Surrogate-model predictions

Within ML-estimated DFT-HSE06, F on C's site next to In on C's site in 4H-SiC in P63mc is found to have a binding energy Eb for neutral pair from neutral constituents (positive means attraction) of 3.35 eV.